Rough figures, taken from calculations and perturbed at random

According to approximate HSE06, Al on Si's site next to interstitial Na in α-quartz SiO2 has an energy gain upon Al_Si(-1) + Na_i(+1) → Al_Si–Na_i(0) of 1.13 eV.
At the approximate HSE06 level, a single Al atom replacing Ga and the Be_i defect side by side in wurtzite GaN shows a charge-neutral pair binding energy of -0.23 eV.
At the approximate HSE06 level, the As_Si-Ti_Si complex in 4H-SiC shows a binding energy when E_F lies at the valence band's top of -0.25 eV.
According to approximate HSE06, the Ta_Hf-Y_Zr pair in HfZrO4 in Pc (an ordered alloy) has a binding energy in the neutral charge state of 4.51 eV.